{"compound": "MnS", "space_group": "Fm-3m", "method": "ML-HSE06, on the structure from r²SCAN+rVV10", "electronic permittivity": 6.95}
{"compound": "AlNbO4", "space_group": "I41/amd", "method": "ML-HSE06", "electronic permittivity": 4.23}
{"compound": "MgCdBe2S4", "space_group": "R3", "method": "ML-r2SCAN", "electronic permittivity by r2SCAN": 4.82}
{"compound": "GaPSe3", "space_group": "R-3", "method": "ML-HSE06", "electronic permittivity": 8.3}
{"compound": "Sr2ZnGe2O7", "space_group": "P-421m", "method": "ML-r2SCAN", "electronic permittivity by r2SCAN": 3.05}
{"compound": "Na2SmScP4S12", "space_group": "P21/c", "method": "ML-HSE06", "electronic permittivity": 4.78}
{"compound": "NaZnPO4", "space_group": "Pna21", "method": "ML-HSE06", "electronic permittivity": 2.37}
{"compound": "ScVNi2Sn2", "space_group": "Pmn21", "method": "ML-HSE06", "electronic permittivity": 21.9}
{"compound": "BiVO4", "space_group": "I41/amd", "method": "ML-r2SCAN", "electronic permittivity by r2SCAN": 5.35}
{"compound": "KSb(SO4)2", "space_group": "P21/c", "method": "ML-HSE06", "electronic permittivity": 2.70}
{"compound": "InPa3N6", "space_group": "Ia-3", "method": "ML-r2SCAN", "electronic permittivity by r2SCAN": 9.2}
{"compound": "YIn2CrS6", "space_group": "R3", "method": "ML-r2SCAN", "electronic permittivity": 7.95}